## UMnRb2Te4 in P2/m, No. 10
ML-r²SCAN+rVV10 results
E_f: -1.08 eV atom⁻¹